According to ML-r²SCAN+rVV10, NpHBr6 (C2/m) has a hole mass of 2.99 m_e.